# Predictions of a model fitted to DFT (not first-principles results)

According to ML-r²SCAN, Nb6MnRu5 (I41/amd, tetragonal) has a reflectance (550 nm) of 60 %.
At the ML-r2SCAN + spin-orbit coupling level, C2H13TaO12Se2U (P-1, triclinic) shows a conduction spin splitting of 0 meV.